Surrogate-model predictions

Compound  Theory  Remark  Work of separation [J/m2]
P42/nmc HfO2(101) deposited on Pm-3m Na3OCl(110)  ML-r2SCAN+rVV10  -  0.54
Fm-3m CoSi2(110) deposited on Pm-3m LaAlO3(110)  ML-r2SCAN+rVV10  this method failed a lab check: work of separation  1.81
P6/mmm LaGa2(10-12) deposited on I4/mmm SrGa4(112)  ML-r2SCAN+rVV10  -  1.7
R-3m BaGeF6(01-12) on Fm-3m TbN(100)  ML-r2SCAN+rVV10  -  0.87